Machine-learning estimates, not calculations

α-Al2O3, Co_int [+2] by estimated HSE06 -> migration barrier 3.1 eV